Learned estimates of DFT results.

single-layer ZrS2/IrTe2 by ML-r2SCAN+rVV10 with HSE06 band edges (remark: this method failed a lab check) → Schottky barrier height for electrons 0.30 eV
single-layer MoTe2/Pd (110) by ML-r2SCAN+rVV10 with HSE06 band edges (remark: this method failed a lab check) → Schottky barrier height for electrons 0.85 eV
single-layer SnO/Mg (0001) by ML-r2SCAN+rVV10 with HSE06 band edges (remark: this method failed a lab check) → Schottky barrier height for electrons 1.48 eV
single-layer WSSe (Se side down)/TaC (100) by ML-r2SCAN+rVV10 with HSE06 band edges (remark: this method failed a lab check) → Schottky barrier height for electrons 0.45 eV
single-layer MoSSe (S side down)/In (101) by ML-r2SCAN+rVV10 with HSE06 band edges (remark: this method failed a lab check) → Schottky barrier height for electrons 0.18 eV
monolayer PtS2 on Y(10-10) by ML-r2SCAN+rVV10 with HSE06 band edges (remark: this method failed a lab check) → Schottky barrier height for electrons 1.76 eV
single-layer α-In2Se3 (tetrahedral In down)/As (01-12) by ML-r2SCAN+rVV10 with HSE06 band edges (remark: this method failed a lab check) → Schottky barrier height for electrons 0.53 eV
single-layer GeS/Pt (111) by ML-r2SCAN+rVV10 with HSE06 band edges (remark: this method failed a lab check) → Schottky barrier height for electrons 1.17 eV